Predictions of a model fitted to DFT for materials that may not exist (not first-principles results)

tungsten in aluminum at 800 K by ML-r2SCAN meta-GGA -> Gibbs free energy of grain boundary segregation -0.3 eV
zirconium in nickel at 850 K by ML-r2SCAN meta-GGA -> Gibbs free energy of grain boundary segregation -1.1 eV
O in Cu at 700 K by ML-r2SCAN meta-GGA -> Gibbs free energy of grain boundary segregation -0.8 eV
rhenium in aluminum at 700 K by ML-r2SCAN meta-GGA -> Gibbs free energy of grain boundary segregation -0.3 eV